Q: What does ML-r2SCAN give for K₂Li₂Cu₁₅ in R3̄m?
A: The phonon-limited resistivity at 300 K is 8.7 μΩ cm.

Q: What does ML-PBEsol give for Ca₆Hf₂Zr₇Nb₅N₂₀ in P1?
A: The phonon-limited resistivity at 300 K is 52 μΩ cm.

Task: estimate the ML-PBEsol result for GeFe2 in Fd-3m.
Answer: phonon-limited resistivity at 300 K 39.6 μΩ cm

Q: What does ML-r2SCAN give for Y2H in Pbcm?
A: The phonon-limited resistivity at 300 K is 119 μΩ cm.

Q: What does ML-r2SCAN give for Lu₁₅Hf₃CrN₁₉ in P3m1?
A: The phonon-limited resistivity at 300 K is 55 μΩ cm.

Q: What does ML-r2SCAN give for La₅C₂N₆ in C2/m?
A: The phonon-limited resistivity at 300 K is 74 μΩ cm.

Q: What does ML-PBEsol + spin-orbit coupling give for CaPdAs₂ in Cmcm?
A: The phonon-limited resistivity at 300 K is 38.4 μΩ cm.

Task: estimate the ML-r2SCAN result for BaIr₁₃ in Fm3̄c.
Answer: phonon-limited resistivity at 300 K 38.1 μΩ cm

Task: estimate the ML-r2SCAN result for SrIn₄Pt₃Au₃ in Cm.
Answer: phonon-limited resistivity at 300 K 20.6 μΩ cm

Q: What does ML-r2SCAN give for Ti3Mn3BSb2P2C in P1?
A: The phonon-limited resistivity at 300 K is 82 μΩ cm.

Task: estimate the ML-r2SCAN result for Ca₄MgZnIn₂ in R3̄m.
Answer: phonon-limited resistivity at 300 K 28.2 μΩ cm

Q: What does ML-r2SCAN give for CsC₇Bi₃ in Pc?
A: The phonon-limited resistivity at 300 K is 19.0 μΩ cm.

Q: What does ML-r2SCAN give for Mg₂Ni₇Pt₁₄Rh in P4/mmm?
A: The phonon-limited resistivity at 300 K is 12.8 μΩ cm.

Task: estimate the ML-r2SCAN result for Tb₃Cu₄Ge₄ in Immm.
Answer: phonon-limited resistivity at 300 K 21.2 μΩ cm

Q: What does ML-r2SCAN give for La₂Ag₃Al₅ in C2/m?
A: The phonon-limited resistivity at 300 K is 39.9 μΩ cm.

Task: estimate the ML-r2SCAN result for W₄CrRu in C2/m.
Answer: phonon-limited resistivity at 300 K 18.5 μΩ cm

Task: estimate the ML-r2SCAN result for Ca2Cu3Al8Ga6 in Pmmn.
Answer: phonon-limited resistivity at 300 K 19.0 μΩ cm

Q: What does ML-r2SCAN give for Ba₄Tm₂In₇Pt₂ in Cmmm?
A: The phonon-limited resistivity at 300 K is 67 μΩ cm.

Q: What does ML-r2SCAN give for Ti₂NbMo in Cmcm?
A: The phonon-limited resistivity at 300 K is 53 μΩ cm.

Q: What does ML-r2SCAN give for DyZrRhAg in F4̄3m?
A: The phonon-limited resistivity at 300 K is 35.9 μΩ cm.

Q: What does ML-PBEsol + spin-orbit coupling give for La₃NTe in Cmmm?
A: The phonon-limited resistivity at 300 K is 85 μΩ cm.

Task: estimate the ML-r2SCAN result for V₃Ni₂₃Ge₄B₆ in Amm2.
Answer: phonon-limited resistivity at 300 K 65 μΩ cm

Q: What does ML-PBEsol + spin-orbit coupling give for SrIrAl₃ in I4mm?
A: The phonon-limited resistivity at 300 K is 24.9 μΩ cm.

Task: estimate the ML-r2SCAN result for NiCoB in P4/nmm.
Answer: phonon-limited resistivity at 300 K 17.0 μΩ cm

Task: estimate the ML-PBEsol result for La3Pt4 in R-3.
Answer: phonon-limited resistivity at 300 K 74 μΩ cm

Q: What does ML-PBEsol give for ThAu₂Sb₂ in P2₁/m?
A: The phonon-limited resistivity at 300 K is 59 μΩ cm.

Q: What does ML-r2SCAN give for Mg₂Ge₂Te₃ in R3̄m?
A: The phonon-limited resistivity at 300 K is 85 μΩ cm.

Q: What does ML-r2SCAN give for Ti₂TaC₂ in R3̄m?
A: The phonon-limited resistivity at 300 K is 24.1 μΩ cm.

Q: What does ML-r2SCAN give for Nb₂InC in P6₃/mmc?
A: The phonon-limited resistivity at 300 K is 21.3 μΩ cm.

Q: What does ML-r2SCAN give for Sr3Nb2As4 in Pnma?
A: The phonon-limited resistivity at 300 K is 173 μΩ cm.

Task: estimate the ML-r2SCAN result for DyNiN₅ in P4/mmm.
Answer: phonon-limited resistivity at 300 K 36.3 μΩ cm

Q: What does ML-PBEsol + spin-orbit coupling give for BaCaAu2Ga2 in P-3m1?
A: The phonon-limited resistivity at 300 K is 43.0 μΩ cm.